| Formula | Space group | Case | Method | Remark | Result |
|---|---|---|---|---|---|
| AlVCrFe4IrO12 | C2/m, #12 | - | ML-DFT-r2SCAN | - | ΔHf -1.97 eV per atom |
| TaAs | I41md | Ta and As on each other's sites, charge: 0 | ML-DFT-r2SCAN | - | formation energy of a pair of neighbouring anti-site defects 6.57 eV |
| Hf0.56La0.44O0.564N0.811 glass | - | - | ML-DFT-r2SCAN | a learned potential made the glass | static dielectric constant 25.7 |
| PrBiOS2 | P4/nmm, #129 | (101) face | ML-r2SCAN+rVV10 | 4f levels left out | IP 4.99 eV |
| two-layer GeAsS | - | - | ML-r2SCAN+rVV10 | this method failed a lab check | work of adhesion (Wad) 0.263 J/m2 |
| Ba2SrIn2 | C2/m, #12 | (31-1) face | ML-DFT-r2SCAN | - | WF 2.64 eV |
| interface of KNbO3 with BaxPb1−xTiO3 (x = 0.5), coherently strained to (001)-oriented GdScO3 | - | - | an ML model of a dielectric-dependent hybrid + SOC | this method failed a lab check | conduction band offset ΔEc (positive if lower in KNbO3) 0.40 eV |
| Bi6In5S | C2/m, #12 | (001) face | ML-DFT-r2SCAN | - | γ_surf 0.27 J/m2 |